Machine-learning estimates, not calculations

Q: What does estimated HSE06 give for Sr substituting for Si paired with a H atom at an interstitial site in alpha-quartz SiO2?
A: The complex binding energy for total charge -3 is -0.98 eV.

Q: What does surrogate HSE06 give for Be on Y's site next to F on O's site in C-type Y2O3?
A: The binding energy (positive if they attract) (Be_Y(0) + F_O(+1) → Be_Y–F_O(+1)) is 0.65 eV.

Q: What does estimated HSE06 give for the Mg_Si-Ta_C pair in 4H-SiC?
A: The neutral-state association energy is 4.11 eV.

Q: What does ML-HSE06 give for the V_O defect and a single C atom replacing O side by side in rutile TiO2?
A: The binding energy associated with C_O(+4) + v_O(+2) → C_O–v_O(+6) is 0.3 eV.